Rough figures, taken from calculations and perturbed at random.

For reference, the approximate dielectric-dependent hybrid with spin–orbit coupling conduction band step from β-Al1.5In0.5O3 to β-Al0.75Ga1.25O3 for a β-(Al0.75In0.25)2O3/β-(Al0.375Ga0.625)2O3 heterostructure (substrate: β-Ga2O3(−201)) is -0.40 eV.
The short answer is that the approximate r²SCAN average segregation energy per defect for a Σ5(310) grain boundary in W with B in hole 1, in a 2-fold cell is about -4.90 eV.
With the approximate r²SCAN+rVV10 with HSE06 band edges functional, the n-SBH for monolayer phosphorene on Nb(110) (remark: the sheet didn't stay whole; this method failed a lab check: a barrier's change between two contacts, against spectra) works out to about 0.6 eV.
At the approximate HSE level, the E_b for neutral pair from neutral constituents (isolated defects minus complex) for Ge_Al-Ti_Al in α-aluminum(III) oxide (No. 167) is about 0.4 eV.
Within the approximate HSE06 with spin–orbit coupling approximation, the conduction band step from Si0.40625Ge0.59375 to Si0.625Ge0.375 for a SiGe (Ge content 59.375%)/SiGe (Ge content 37.5%) heterostructure (substrate: Si0.5Ge0.5(001)) takes the value about -0.6 eV.
In the case of diffusion of the Mo_Al-Va_Al complex in fcc aluminium, the vacancy formation energy from approximate r²SCAN is about 0.66 eV.
The approximate HSE (-/0) acceptor level above the valence band for Sn_Si-Sn_Si in low quartz (silicon(IV) oxide) is 5.33 eV.
At the approximate r²SCAN level, the ΔE for solute transfer (bulk GaAs → bulk Al0.5Ga0.5As) for substitutional Sc on the Al or Ga site at the Al0.5Ga0.5As/GaAs(001) heterointerface (at a coverage of 1.56 × 10¹⁴ atoms cm⁻²) is -0.1 eV.
